{"formula": "monoclinic Hf4NiCuP2", "sg": "#6", "case": "(120) facet", "xc": "ML-r²SCAN", "vacuum work function [eV]": 3.97}
{"formula": "La(111) on top of Sc2Si2O7(110) (thortveitite type)", "xc": "ML-r2SCAN+rVV10", "remark": "this method failed a lab check", "interfacial cleavage energy [J m-2]": 1.29}
{"formula": "rhombohedral Sr2Ti3O8", "sg": "#166", "case": "La at the Sr position (La_Sr)", "xc": "ML-HSE", "remark": "further charges may be stable", "transition level ε(1+/0) measured from the VBM [eV]": 3.70}
{"formula": "orthorhombic La2ThSiON4", "sg": "#36", "xc": "ML-r²SCAN", "modulus of rigidity (G) [GPa]": 67}